Neural-network predictions for known or invented materials (not first-principles results):

Q: What does ML-r²SCAN+rVV10 give for the (11-2) surface of YAgSe2 [Cm]?
A: The ionisation energy is 5.24 eV.

Q: What does ML-DFT (r2SCAN) give for the (010) surface of Ca4CeP4 (calcium cerium phosphide) [C2/m, no. 12]?
A: The ionisation energy is 3.77 eV.

Q: What does ML-DFT (r2SCAN) give for the (010) surface of MgSeO4 [P2/c, no. 13]?
A: The ionisation energy is 7.87 eV.

Q: What does ML-DFT (r2SCAN) give for the (110) surface of In2Au13RhO24 [P-1]?
A: The ionisation energy is 6.23 eV.

Q: What does ML-DFT (r2SCAN) give for the (01-12) surface of ZnBe4CN2 [R-3m, no. 166]?
A: The ionisation energy is 3.78 eV.

Q: What does ML-r²SCAN+rVV10 give for the (111) surface of PCu2O2 [C2/c, no. 15]?
A: The ionisation energy is 5.01 eV.

Q: What does ML-DFT (r2SCAN) give for the (0001) surface of LiThAgAs2 [P3m1]?
A: The ionisation energy is 3.86 eV.

Q: What does ML-DFT (r2SCAN) give for the (0001) surface of Tl4Ge3O8 [R-3m, no. 166]?
A: The ionisation energy is 5.23 eV.

Q: What does ML-DFT (r2SCAN) give for the (010) surface of BaGeO3 [P-1, no. 2]?
A: The ionisation energy is 5.30 eV.

Q: What does ML-DFT (r2SCAN) give for the (010) surface of LaYSc2O6 (lanthanum yttrium scandium oxide) [Pmn21, no. 31]?
A: The ionisation energy is 5.76 eV.

Q: What does ML-r²SCAN+U+rVV10 give for the (100) surface of Be4InGa3O10 (beryllium indium gallium oxide) [C2/c, no. 15]?
A: The ionisation energy is 7.10 eV.

Q: What does ML-r²SCAN+rVV10 give for the (001) surface of Ca3Sb2 [Pnma]?
A: The ionisation energy is 3.47 eV.

Q: What does ML-DFT (r2SCAN) give for the (010) surface of CdAl3Sb3Te [Pmm2, no. 25]?
A: The ionisation energy is 4.93 eV.

Task: estimate the ML-DFT (r2SCAN) result for the (110) surface of Au3In2Si3As6 [I-43m, no. 217].
Answer: ionisation energy 5.06 eV

Q: What does ML-DFT (r2SCAN) give for the (201) surface of Ba4OF6 [P42/nmc, no. 137]?
A: The ionisation energy is 4.41 eV.

Q: What does ML-DFT (r2SCAN) give for the (100) surface of ordered Sn0.875Si0.125O2 [Pa-3, no. 205]?
A: The ionisation energy is 7.31 eV.

Task: estimate the ML-DFT (r2SCAN) result for the (131) surface of Rb2Li2PaPS7 [C222, no. 21].
Answer: ionisation energy 4.93 eV

Q: What does ML-r²SCAN+rVV10 give for the (110) surface of Ga2GeSe [I-42d, no. 122]?
A: The ionisation energy is 5.07 eV.

Task: estimate the ML-DFT (r2SCAN) result for the (112) surface of Gd3NbO7 (gadolinium niobium oxide) [C2/c, no. 15].
Answer: ionisation energy 6.15 eV

Q: What does ML-DFT (r2SCAN) give for the (210) surface of PbBi2Si3O9(SeO3) [P213]?
A: The ionisation energy is 6.09 eV.

Task: estimate the ML-r²SCAN+rVV10 result for the (100) surface of PtSiS [P213, no. 198].
Answer: ionisation energy 5.62 eV

Task: estimate the ML-DFT (r2SCAN) result for the (100) surface of Cs6Cd3SiHg3Cl22 [P-1, no. 2].
Answer: ionisation energy 6.52 eV

Task: estimate the ML-DFT (r2SCAN) result for the (100) surface of LiSr3IrO6 (lithium strontium iridium oxide) [C2/c, no. 15].
Answer: ionisation energy 2.30 eV

Q: What does ML-r²SCAN+U give for the (10-12) surface of Sr2CoVO6 (strontium cobalt vanadium oxide) [P6322, no. 182]?
A: The ionisation energy is 5.44 eV.